According to ML-HSE06 + SOC, InGaAs (In content 37.5%)/AlGaAs (Al content 25%), coherently strained to (001)-oriented GaAs (remark: this method failed a lab check) has an electron barrier from the first layer into the second layer of 0.52 eV. At the ML-HSE06 + SOC level, In0.1875Ga0.8125P/Zn0.5625Cd0.4375S0.875Te0.125 on GaAs(001) (remark: this method failed a lab check) shows an electron barrier from the first layer into the second layer of -0.41 eV. According to ML-HSE06 + SOC, GaAsSb (Sb content 75%)/In$_{0.75}$Al$_{0.25}$As$_{0.375}$P$_{0.625}$, coherently strained to (001)-oriented InP (remark: this method failed a lab check) has an electron barrier from the first layer into the second layer of -0.17 eV. At the ML-HSE06 + SOC level, In$_{0.6875}$Ga$_{0.3125}$As$_{0.6875}$Sb$_{0.3125}$/AlGaAs (Al content 75%), coherently strained to (001)-oriented InP (remark: this method failed a lab check) shows an electron barrier from the first layer into the second layer of 0.67 eV. According to ML-HSE06 + SOC, SiGe (Ge content 6.25%)/Si, coherently strained to (001)-oriented Si$_{0.125}$Ge$_{0.875}$ (remark: this method failed a lab check) has an electron barrier from the first layer into the second layer of -0.04 eV. According to ML-HSE06 + SOC, Si/MgS, coherently strained to (001)-oriented GaAs (remark: this method failed a lab check) has an electron barrier from the first layer into the second layer of 0.88 eV. At the ML-HSE06 + SOC level, InAlAs (In content 68.75%)/MgSeTe (Te content 18.75%), coherently strained to (001)-oriented InP (remark: this method failed a lab check) shows an electron barrier from the first layer into the second layer of 0.74 eV. At the ML-HSE06 + SOC level, CdSTe (Te content 25%)/GaSb, coherently strained to (001)-oriented In$_{0.9375}$Ga$_{0.0625}$As (remark: this method failed a lab check) shows an electron barrier from the first layer into the second layer of 0.59 eV. According to ML-HSE06 + SOC, In$_{0.5625}$Ga$_{0.4375}$As$_{0.0625}$Sb$_{0.9375}$/AlSb, coherently strained to (001)-oriented InAs (remark: this method failed a lab check) has an electron barrier from the first layer into the second layer of 0.61 eV. According to ML-HSE06 + SOC, In0.25Al0.125Ga0.625N/In0.125Al0.75Ga0.125N on ZnO(10−10) (remark: this method failed a lab check) has an electron barrier from the first layer into the second layer of 0.85 eV. At the ML-HSE06 + SOC level, In0.4375Ga0.5625As0.125P0.875/Zn0.5Mg0.5S on GaAs(001) (remark: this method failed a lab check) shows an electron barrier from the first layer into the second layer of 0.30 eV. According to ML-HSE06 + SOC, InGaAs (In content 87.5%)/InAsP (P content 56.25%), coherently strained to (110)-oriented InAs (remark: this method failed a lab check) has an electron barrier from the first layer into the second layer of 0.20 eV. At the ML-HSE06 + SOC level, Cd0.4375Mg0.5625S0.9375Se0.0625/In0.9375Ga0.0625P on InP(001) (remark: this method failed a lab check) shows an electron barrier from the first layer into the second layer of -0.37 eV. According to ML-HSE06 + SOC, SiGe (Ge content 71.875%)/SiGe (Ge content 65.625%), coherently strained to (001)-oriented Si$_{0.5}$Ge$_{0.5}$ (remark: this method failed a lab check) has an electron barrier from the first layer into the second layer of -0.03 eV. At the ML-HSE06 + SOC level, AlGaN (Al content 6.25%)/InGaN (In content 12.5%), coherently strained to (0001)-oriented GaN (remark: this method failed a lab check) shows an electron barrier from the first layer into the second layer of -0.43 eV. At the ML-HSE06 + SOC level, HgCdSe (Hg content 18.75%)/In$_{0.5625}$Ga$_{0.4375}$As$_{0.125}$P$_{0.25}$Sb$_{0.625}$, coherently strained to (001)-oriented GaAs (remark: this method failed a lab check) shows an electron barrier from the first layer into the second layer of 0.66 eV.